Estimates for ideal, clean interfaces

Crystal  Method  Remark  W_sep [J m-2]
P4/mmm FePt(101) on Pm3̄m YMg(100)  estimated r2SCAN+rVV10  -  3.39
Pnma SrY₂O₄(001) on Cmcm Sr₂Ta₂O₇(010)  estimated r2SCAN+rVV10  -  0.88
Pm3̄m CuAu₃(110) on Fd3̄m NdPt₂(110)  estimated r2SCAN+rVV10  -  3.28
Im3̄m Nb(100) on Pm3̄m MgPd(111)  estimated r2SCAN+rVV10  -  3.48
film of Cr(110) on TiSi(001)  estimated r2SCAN+rVV10  this method has passed no lab check, and failed one on pairs that react  3.59
R3̄m PdCoO₂(0001) on P6₃/m Ti₃Se₄(101̄0)  estimated r2SCAN+rVV10  -  2.95
Fm3̄m YN(100) on Pnma Sr₃GeO(100)  estimated r2SCAN+rVV10  -  0.56
Pm3̄m BaNbO₃(100) on I4₁/amd HfSiO₄(110)  estimated r2SCAN+rVV10  this method failed a lab check: work of separation  1.14
I4/mmm In(110) on I4/mmm OsAl₂(110)  estimated r2SCAN+rVV10  this method failed a lab check: work of separation  2.08
Cmmm Ta₅B₆(010) on P4/nmm SrHBr(001)  estimated r2SCAN+rVV10  this method failed a lab check: work of separation  0.36
P-6m2 MoP(0001) on P-1 Ca2V2O7(001)  estimated r2SCAN+rVV10  this method failed a lab check: work of separation  1.91
Fm3̄m Co₂FeAl(111) on P6₃/mmc InGaO₃(101̄0)  estimated r2SCAN+rVV10  this method failed a lab check: work of separation  1.78
Pm3̄m ScAl₃(100) on I4̄ Ni₃P(110)  estimated r2SCAN+rVV10  -  3.05
Im3̄m Fe(110) on I4̄2m Ag₂ZnSnS₄(103)  estimated r2SCAN+rVV10  this method failed a lab check: work of separation  2.51
P3̄m1 CaMg₂As₂(101̄1) on Fm3̄m SrCl₂(111)  estimated r2SCAN+rVV10  -  0.34
C2/m CuAl(001) on R-3c Zr3O(10-11)  estimated r2SCAN+rVV10  -  3.22
Fd3̄m HfW₂(110) on Fd3̄m YPt₂(110)  estimated r2SCAN+rVV10  -  5.07
Pm-3m Pd3Sn(110) on Pnnm CrB4(101)  estimated r2SCAN+rVV10  -  3.18
Be(0001) on PtSi(011) (MnP structure)  estimated r2SCAN+rVV10  this method has passed no lab check, and failed one on pairs that react  2.13
R3̄m Sr₂NBr(101̄4) on P4₁2₁2 SiO₂(100)  estimated r2SCAN+rVV10  -  2.18
P6₃/m AcCl₃(101̄0) on I4/mmm Bi₂O₂Te(101)  estimated r2SCAN+rVV10  -  0.22
Fd3̄m LiZn(111) on P6₃/mmc Sr(101̄0)  estimated r2SCAN+rVV10  -  0.96
I4̄2d MgGeAs₂(001) on I4̄ ZnIn₂Se₄(100)  estimated r2SCAN+rVV10  -  1.17
Fm-3m HfN(100) on P21/c ZrO2(111)  estimated r2SCAN+rVV10  this method failed a lab check: work of separation  1.88